Estimates, from a fitted model

For each compound: ML-estimated band gap E_g [eV]; ML-estimated bulk modulus [gigapascals]; ML-estimated formation enthalpy [eV/at.]
Hg0.51Cd0.49Se: 0.70 52 -0.46
Al0.9In0.1N: 5.0 193 -1.47
Ag2S3.5Se0.5SiZn: 3.0 64 -0.61
SeS0.92Te0.08: 2.0 11.3 0.01
Cr2KPTe10: 0.46 21.8 -0.27
CdZnMo0.24W2.76O8: 1.7 174 -1.92
Si2Ru3I9O31: 2.0 40.1 -0.76
Rb3.84K0.16GeO4: 4.1 35.4 -1.90
Y1.98Yb0.02O2S: 4.7 122 -3.69
Ni2YKCl2O3: 2.8 43.8 -2.13
BiCo2KO5: 1.1 92 -1.41
HgLaKS3: 3.0 33.5 -1.50
CdLi2S2O6: 5.2 39.2 -1.76
Tl3Cd4Te3PSe4: 1.2 28.3 -0.41
NbPr3S3O4: 2.1 92 -2.95
Zn0.9Ga0.1S (P6_3mc, #186): 3.5 77 -1.04
Ca4GeP4 (P-43n, #218): 1.4 55 -1.11
NbLiSe2: 1.0 74 -1.23
ZnKAsS3: 2.6 21.6 -0.82
Cu0.2Mg0.8Ga2O4: 3.7 181 -2.40
RuS1.6O0.4: 1.4 196 -0.75
Nb2Tl3Ag0.3Cu0.7Se12: 0.9 27.4 -0.47
Ce0.0015GaO3Tm0.9985: 5.0 186 -3.15
Co0.2Mn1.8O2: 3.6 145 -1.93
Cd2Zn6Sr7As10: 1.0 52 -0.86
ZnGd2Se4 (Fd-3m, #227): 1.8 62 -1.73
Cs3PrInP3: 1.3 23.1 -0.76
Rb2HPdF5: 3.2 25.7 -2.29
K2Ga3Se6Ag: 1.9 27.7 -0.91
In0.26Al0.74Sb: 1.4 54 -0.22
La0.3As1.7Se3: 1.3 31.5 -0.43
Ba2Sb2S2.97Se0.03O2: 2.3 33.5 -1.72